Machine-learning estimates (not simulated directly).

Rb2BeGeCl6 in R3m by ML-r²SCAN with spin–orbit coupling => linear spin-splitting coefficient of the conduction band 0.0841 eV Å
Cu3OsO4 in Cmmm by ML-r2SCAN meta-GGA => density ρ 7.74 g/cc
MnSeZrO7 in P-31c by ML-r²SCAN+U+rVV10 => energy gain of the FM state over the most stable alternative spin configuration -6 meV per magnetic atom
Cu2InAlSeS3 in P1 by ML-r2SCAN meta-GGA => (e31,f²/ε)_max 0.66 GPa
MnCr2SnO6 in R3 by ML-r²SCAN shifted to the HSE06 gap => photon energy at which the direct absorption coefficient reaches 10 μm⁻¹ 3.99 eV
CoAs2O7 in P-1 by ML-r²SCAN+U shifted to the HSE06 gap => 589 nm refractive index 2.20
Na2Fe2O3 in C2/m by ML-r²SCAN with spin–orbit coupling => valence-band spin-splitting coefficient α 0.0000 eV Å
SrTiAs2O8 in Cm by ML-r2SCAN meta-GGA => elastic stiffness C44 46.3 GPa